Properties predicted by machine learning for known or invented materials (not first-principles results).

According to ML-r2SCAN+rVV10, LiBe₂GaSe₄ (R3m) (temperature: 300) has an average LTC at room temperature excluding isotope scattering, from r2SCAN Boltzmann transport calculations of 14.8 W/m·K.

According to ML-r2SCAN+rVV10, from the Fermi surface, Pd₃Pb₂Se₂ (Pmmn) has an average unscreened plasma frequency of 2.53 eV.

At the ML-r²SCAN level, the (01-18) surface of La2Rh3Si (R-3m) shows a surface energy of 1.16 J/m2.

At the ML-r²SCAN level, a neutral P-site vacancy (V_P) in LaCoP₂ (P4/nmm) (P-rich conditions) shows a ΔE_f of 1.64 eV.

At the ML-r2SCAN+rVV10 with HSE06 band edges level, N on the Ga site (N_Ga) in chalcopyrite Ga₀.₅Al₀.₅N (remark: further charges may be stable) shows an acceptor ionization energy (0/-1) of 2.53 eV.

According to ML-r2SCAN+rVV10, rhombohedral ZrCl₂ (0001) with an orthorhombic SrCO₃ (101) overlayer (remark: this method failed a lab check) has an interface separation energy of 0.28 J/m2.

According to ML-r2SCAN+rVV10, InBi₂O₄Cl (C2/m) has a bulk elastic modulus of 70 GPa.

At the ML-r2SCAN+rVV10 level, GeSiTeSe glass (atomic ratio Ge:Si:Te:Se = 27:45:15:13) (remark: a learned potential made the glass) shows a mass density (ρ) of 4.09 g/cm³.